Estimates, from a fitted model

ML-estimated bulk modulus K [GPa]
FeCo3Cr2Mn2Al2: 157
RbCu2Br3: 15.9
Pt3Pr: 165
Mo0.8Ta0.2: 253
In0.539Nb3Se0.2Te3.8 (space group No. 176): 74
Mg2NaBaF7: 66
Ti3Al0.14Ga0.86C2: 171
Mg4EuCsAs4: 34.5
PdGd2SrS5: 75
CeGe3B: 93
Al2Be3Ge6O18: 154
CrHf4Ge7: 136
NdFe3O6: 158
Pb0.95Mg0.05S: 52
Al4SiGe4: 73
Gd2BaAl2O7: 155
SnC2: 170
PbAl1.8Mn0.2Sn2O8 (space group No. 15): 112
Hf6S: 124
Rb0.0249Cs0.8051Fe1.72Se2: 21.1
Pt2Pr2S7: 82
PtP: 186
GaTi2Se: 111
potassium aluminum hexahydride (K3AlH6): 22.1